## monoclinic Nb2PdS6 (space group C2/m, no. 12)
ML-r2SCAN+rVV10 results
fraction of daylight transmitted by a 10-nm-thick film: 41.6 %